Surrogate-model predictions for possibly hypothetical materials (not simulated directly):

At the ML-G0W0 with spin-orbit coupling level, Nd2O2S (neodymium oxysulfide) (P-3m1) (remark: 4f levels left out) shows a predicted bandgap energy of 4.51 eV.